Machine-learning estimates, not calculations

When Ccce AuSn4(001) on Immm Ti3B4(001) is calculated with ML-estimated r2SCAN+rVV10, the work of separation is 2.18 J/m².

When cubic V3Si(100) with a bcc V(100) overlayer is calculated with ML-estimated r2SCAN+rVV10, the work of separation is 4.62 J/m².

When P63/mmc Ru(10-10) on R-3c NdAlO3(10-14) is calculated with ML-estimated r2SCAN+rVV10 (remark: this method failed a lab check: work of separation), the work of separation is 1.78 J/m².

When tetragonal AlInAs2(112) [zincblende (110)] with a L12 CuAu3(110) overlayer is calculated with ML-estimated r2SCAN+rVV10 (remark: this method failed a lab check: work of separation), the work of separation is 1.74 J/m².

We ran ML-estimated r2SCAN+rVV10 on cubic Laves phase YNi2(100) with a hexagonal Mg(10-11) overlayer and found that its work of separation is 2.3 J/m².

We ran ML-estimated r2SCAN+rVV10 on I41/a BaWO4(101) on Fdd2 PdF4(110) and found that its work of separation is 0.73 J/m².

We ran ML-estimated r2SCAN+rVV10 on trigonal BaZnO2(10-10) with an orthorhombic KAuO2(001) overlayer and found that its work of separation is 0.69 J/m².

When Fd-3m YNi2(110) on Pca21 ZrO2(110) is calculated with ML-estimated r2SCAN+rVV10 (remark: this method failed a lab check: work of separation), the work of separation is 2.62 J/m².

We ran ML-estimated r2SCAN+rVV10 on perovskite GdScO3(001) with a tetragonal TiAl(001) overlayer (remark: this method failed a lab check: work of separation) and found that its work of separation is 2.7 J/m².

We ran ML-estimated r2SCAN+rVV10 on cubic YbHg(100) with a tetragonal Ba2Nb5O9(001) overlayer and found that its work of separation is 1.95 J/m².

When tetragonal PdHg(110) with a tetragonal Y2BiO2(103) overlayer is calculated with ML-estimated r2SCAN+rVV10, the work of separation is 1.15 J/m².

We ran ML-estimated r2SCAN+rVV10 on hexagonal CaAgAs(10-10) with a hexagonal V2AlC(0001) overlayer (remark: this method failed a lab check: work of separation) and found that its work of separation is 3.19 J/m².

When trigonal V6C5(0001) with a trigonal Ti3O(0001) overlayer is calculated with ML-estimated r2SCAN+rVV10, the work of separation is 6.57 J/m².

When γ′-Cu3Al(001) with a tetragonal TiAl3(001) overlayer is calculated with ML-estimated r2SCAN+rVV10, the work of separation is 3.13 J/m².

We ran ML-estimated r2SCAN+rVV10 on cubic ZnGa2O4(100) with a spinel Co3O4(100) overlayer and found that its work of separation is 4.69 J/m².

When orthorhombic CaCl2(110) with a cubic RuAl(110) overlayer is calculated with ML-estimated r2SCAN+rVV10 (remark: this method failed a lab check: work of separation), the work of separation is 0.47 J/m².